Estimates, from a fitted model

Columns: ML-estimated lattice contribution to the thermal conductivity [W/(m K)]; ML-estimated room-temperature thermal conductivity [W m⁻¹ K⁻¹]; ML-estimated formation energy [eV/atom]
Ni5Ba2P5, 4.4 15.7 -0.80
Yb0.8Ca0.2Zn2Sb2, 1.7 1.40 -0.54
Mg2SrSi2, 4.3 5.8 -0.38
AgCd3EuP3, 1.6 1.80 -0.52
Ag0.68InZn0.32Se2, 0.9 0.88 -0.55
SiAsTe3, 1.0 0.95 -0.11
SiTiTe3, 2.2 1.47 -0.55
Mn0.99Cu0.612Tc0.408As0.99, 2.6 3.05 -0.25
LaCuBi2, 2.2 20.0 -0.64
Ce0.0364La0.8736Fe4Sb11.97, 1.5 1.83 -0.23
YSr2As2, 2.4 1.81 -1.32
YCuSb2, 2.5 22.8 -0.71
Zr0.64Ge0.36Ni2Ga, 2.8 7.3 -0.55
Cu2VAl, 8 22.6 -0.11
SnFeNb, 6.1 8.0 -0.15
SnNbNi, 4.9 6.7 -0.29
Ta1.0486Nb0.0214Se2, 5.6 6.8 -0.90
SnGa3SbTe7 (P-3m1), 0.8 0.67 -0.35
EuBPd4, 3.0 17.1 -0.58
Eu0.44Sr0.56Ge3, 1.3 5.6 -0.46
LuNi0.83Co0.17Sb (F-43m), 3.7 2.58 -0.88
CoLiGe, 6.3 17.5 -0.32
Ti1.108Fe1.222In0.95Al0.05, 6.3 6.0 -0.23
As12.02Co0.05Fe3.95La0.89, 3.7 3.43 -0.38
V0.9W0.1O2, 4.4 2.91 -2.47
CoNiP6, 21 11.8 -0.38
GdSb12Ru4, 1.9 2.56 -0.35
Na2PtSe2, 1.5 1.38 -0.88
platinum difluoride, 13 9.1 -1.22
GeCoSn (F-43m), 3.2 38.9 -0.12
LaCoP, 5.1 5.6 -1.11
PbO0.65Se0.35, 1.6 1.36 -0.91